Machine-learning estimates, not calculations

## orthorhombic Si2N2O, empty N lattice site in the first coordination shell of substitutional In on the Si site
surrogate HSE06 results
remark: shallow levels aren't counted
ε(+2/0) − E_V: 0.94 eV

## monoclinic HfO2, single F atom replacing O immediately neighbouring one Li atom in place of a host Hf atom
estimated HSE06 results
remark: shallow levels aren't counted
0/-2 level, VBM-referenced: 1.5 eV

## A-La2O3, nearest-neighbour pair of the B-on-La substitution and the In_La substitutional defect
ML-estimated HSE06 results
remark: shallow levels aren't counted
0/-2 level, VBM-referenced: 4.56 eV

## β-Si3N4, vacancy on the Si sublattice with Hf on the Si sublattice as its nearest neighbour
ML-HSE06 results
remark: shallow levels aren't counted
thermodynamic charge transition level (0/-1) from the valence band: 1.06 eV

## Hf0.5Zr0.5O2 in hafnia's polar orthorhombic form, with Hf and Zr in alternate (001) planes, 1NN complex of Li at a site normally held by Zr with interstitial O
surrogate HSE06 results
remark: shallow levels aren't counted
transition level above valence band (0/-1): 1.35 eV

## 4H-SiC, Pd on C's site next to Zn on Si's site
ML-predicted HSE06 results
remark: shallow levels aren't counted
thermodynamic charge transition level (0/-1) from the valence band: 1.63 eV

## α-Al2O3, C occupying one O site next to the Al vacancy
estimated HSE06 results
remark: shallow levels aren't counted
-4/-5 ionization level above the VBM: 5.64 eV

## cubic Y2O3 in Ia-3, Be at a site normally held by Y adjacent to substitutional F on the O site
ML-predicted HSE06 results
remark: shallow levels aren't counted
+1/0 ionization level above the VBM: 0.97 eV

## α-quartz SiO2 in P3221, complex of the Be_Si substitutional defect and a vacant Si site at nearest-neighbour separation
surrogate HSE06 results
remark: shallow levels aren't counted
ε(+1/0) − E_V: 0.57 eV

## beta-Ga2O3 in C2/m, Ag on Ga's site next to Sn on Ga's site
ML-estimated HSE06 results
remark: shallow levels aren't counted
transition level above valence band (0/-1): 1.56 eV

## rhombohedral perovskite LaAlO3, nearest-neighbour configuration of Be substituting for Al and one Be atom in place of a host La atom
surrogate HSE06 results
remark: shallow levels aren't counted
thermodynamic +1/0 level above the valence band: 0.71 eV

## silicon, Cl_i defect with substitutional Sc on the Si site as its nearest neighbour
surrogate HSE06 results
remark: shallow levels aren't counted
E(+2/+1) − E_VBM: 0.05 eV

## zinc-blende GaP in F-43m, Ag_Ga-Te_P complex
estimated HSE06 results
remark: shallow levels aren't counted
0/-1 thermodynamic level (from VBM): 0.49 eV

## monoclinic ZrO2 in P21/c, C occupying one O site immediately neighbouring the Zr monovacancy
surrogate HSE06 results
remark: shallow levels aren't counted
+2/0 level relative to the VBM: 2.76 eV

## α-GaN, extra Ga atom between lattice sites and the Nb_Ga substitutional defect on neighbouring sites
estimated HSE06 results
remark: shallow levels aren't counted
+2/+1 ionization level above the VBM: 1.99 eV

## rutile SnO2, 1NN complex of the Zn_Sn substitutional defect with an interstitial Cr atom
estimated HSE06 results
remark: shallow levels aren't counted
transition level for +1/0 relative to the VBM: 2.39 eV

## wurtzite AlN, interstitial Cr atom and As at a site normally held by Al side by side
ML-estimated HSE06 results
remark: shallow levels aren't counted
+2/+1 thermodynamic level (from VBM): 2.49 eV

## zinc-blende GaAs, 1NN complex of Zr on the Ga sublattice with a single H interstitial
estimated HSE06 results
remark: shallow levels aren't counted
+2/0 ionization level above the VBM: 0.39 eV

## bixbyite In2O3, Be occupying one In site as a nearest neighbour of one H atom in an interstitial position
ML-HSE06 results
remark: shallow levels aren't counted
(+1/0) level measured from the valence band maximum: 0.69 eV

## fluorite CaF2, extra, interstitial calcium atom paired with an extra, interstitial chlorine atom
ML-HSE06 results
remark: shallow levels aren't counted
transition level above valence band (+1/0): 8.93 eV

## molybdenite (MoS2) in P63/mmc, interstitial Be next to interstitial Mo
ML-HSE06 results
remark: shallow levels aren't counted
E(+2/+1) − E_VBM: 0.78 eV

## zinc-blende InP, arsenic on the indium site next to a Cd_In substitution
surrogate HSE06 results
remark: shallow levels aren't counted
position of the 0/-1 level above the VBM: 1.18 eV

## cubic Sc2O3 in Ia-3, P_Sc substitutional defect as a nearest neighbour of the Ga-on-Sc substitution
ML-estimated HSE06 results
remark: shallow levels aren't counted
transition level above valence band (0/-2): 4.83 eV

## h-BN in P63/mmc, Nb on the B sublattice and N on the B sublattice on neighbouring sites
ML-estimated HSE06 results
remark: shallow levels aren't counted
0/-1 thermodynamic level (from VBM): 4.38 eV

## zircon-type HfSiO4, vacancy on the Si site beside a V_Hf vacancy
surrogate HSE06 results
remark: shallow levels aren't counted
thermodynamic -5/-8 level above the valence band: 3.85 eV

## zircon, ZrSiO4, K_i interstitial beside Ba in place of one Si atom
ML-predicted HSE06 results
remark: shallow levels aren't counted
+1/0 charge-state transition energy above the VBM: 1.92 eV

## wurtzite ZnO, Si on Zn's site next to Ta on Zn's site
ML-HSE06 results
remark: shallow levels aren't counted
+5/+4 charge-state transition energy above the VBM: 1.23 eV

## CuAu-I ordered InGaAs2, complex of K at an In site and O replacing an As atom, an ordered alloy
ML-estimated HSE06 results
remark: shallow levels aren't counted
transition level above valence band (0/-1): 0.12 eV

## diamond, N on the C sublattice paired with the Ni_i defect at nearest-neighbour distance
ML-predicted HSE06 results
remark: shallow levels aren't counted
transition level for 0/-1 relative to the VBM: 4.32 eV

## 2H-WSe2, Si on W's site next to interstitial Li
ML-HSE06 results
remark: shallow levels aren't counted
energy of the 0/-1 transition above the valence band top: 0.28 eV

## InGaZnO4 in P2/m, Ge on In's site next to interstitial F, an ordered alloy
ML-HSE06 results
remark: shallow levels aren't counted
ε(+1/0) above the valence band maximum: 0.62 eV

## zinc-blende SiGe in F-43m, Zn-on-Si substitution and an interstitial O atom on neighbouring sites, an ordered alloy
ML-estimated HSE06 results
remark: shallow levels aren't counted
position of the 0/-1 level above the VBM: 0.21 eV